# Surrogate-model predictions for known or invented materials

alpha-Cu2As2O7, neutral arsenic-site vacancy (VAs), μ_As at the As-rich limit
functional: ML-r2SCAN
ΔEf: 7.20 eV

hexagonal YPd2Al in P63/mmc, no. 194, (20-21)-oriented surface
functional: ML-r2SCAN
surface formation energy: 1.42 J/m^2